Wherever a method is named below, the value is a machine-learned estimate of what it would give, not a calculation or measurement. Some random noise has been added.

Modelling the Li_Si substitutional defect immediately neighbouring Ag occupying one Si site in Si (remark: all defects neutral) with ML-predicted HSE06, one finds that the pairwise binding energy is 2.1 eV.
The entry for the complex formed when an interstitial Al atom joins a vacancy whose nearest neighbours include four Sn in germanium records the ML-predicted HSE06 trapping energy (energy released when the neutral cluster binds one more neutral interstitial) as 3.14 eV.
For a cluster of one Sb and three P substituted next to a vacancy in Ge (Fd-3m), we find the ML-predicted HSE06 total neutral-cluster binding energy to be about 5.92 eV.
For the pair dissociation energy (energy needed to split the neutral pair into isolated neutral defects) of the nearest-neighbour pair of one O atom in an interstitial position and the Ta_Si substitutional defect in SiGe, ordered as zinc blende (the real alloy is random), ML-predicted HSE06 yields 1.8 eV.
